Estimates for ideal, clean interfaces

a ThGe(100) [Fm-3m]/Mo3Ga(100) [Pm-3n] junction was studied in estimated r2SCAN+rVV10, where its ideal work of separation (W_sep) equals 2.9 J/m².
K(110) on Y-ended YB2(11−21) (aluminium diboride structure) was studied in estimated r2SCAN+rVV10 (remark: this method has passed no lab check, and failed one on pairs that react), where its separation work equals 0.6 J/m².
Within estimated r2SCAN+rVV10, a NbIr3(110) [Pm-3m]/TiW(111) [Fd-3m] [bcc (111)] junction is found to have an ideal work of separation (W_sep) of 6.7 J/m².
Within estimated r2SCAN+rVV10, a Nb3Sn(110) [Pm-3n]/ZnSnSb2(110) [I-42d] junction (remark: this method failed a lab check: work of separation) is found to have an ideal work of separation (W_sep) of 3.1 J/m².
Fm-3m Ac(100) on Pnma LaCrO3(100) was studied in estimated r2SCAN+rVV10 (remark: this method failed a lab check: work of separation), where its ideal work of separation (W_sep) equals 1.9 J/m².
CuAu(101) on Al-ended Ti2AlC(0001) (211 MAX structure) was studied in estimated r2SCAN+rVV10 (remark: this method has passed no lab check, and failed one on pairs that react), where its separation work equals 2.8 J/m².
a TaGe2(0001) [P6222]/Ta3B2(110) [P4/mbm] junction was studied in estimated r2SCAN+rVV10, where its ideal work of separation (W_sep) equals 4.5 J/m².
Within estimated r2SCAN+rVV10, Cmcm NiB(111) on P4/nmm LaOF(100) (remark: this method failed a lab check: work of separation) is found to have an ideal work of separation (W_sep) of 1.2 J/m².
a Zr(10-10) [P63/mmc]/MnIr(101) [P4/mmm] junction was studied in estimated r2SCAN+rVV10, where its ideal work of separation (W_sep) equals 4.2 J/m².
an Al(100) [Fm-3m]/YPt2(100) [Fd-3m] junction was studied in estimated r2SCAN+rVV10, where its ideal work of separation (W_sep) equals 3.5 J/m².
Within estimated r2SCAN+rVV10, Fdd2 Ag2O3(010) on Fm-3m NaH(100) is found to have an ideal work of separation (W_sep) of 2.6 J/m².
Within estimated r2SCAN+rVV10, a Ni3Ge(111) [Pm-3m]/Zr(0001) [P63/mmc] junction is found to have an ideal work of separation (W_sep) of 4.3 J/m².
Within estimated r2SCAN+rVV10, a SmRh(110) [Pm-3m]/YbHg(110) [Pm-3m] junction is found to have an ideal work of separation (W_sep) of 2.3 J/m².
Within estimated r2SCAN+rVV10, Ni(111) on N-ended Ti3AlN(111) (antiperovskite structure) (remark: this method has passed no lab check, and failed one on pairs that react) is found to have a separation work of 3.8 J/m².
Fm-3m Al(110) on R-3m BaGeF6(10-10) was studied in estimated r2SCAN+rVV10 (remark: this method failed a lab check: work of separation), where its ideal work of separation (W_sep) equals 0.4 J/m².
a Rh2S3(100) [Pbcn]/SrH2(001) [Pnma] junction was studied in estimated r2SCAN+rVV10, where its ideal work of separation (W_sep) equals 1.2 J/m².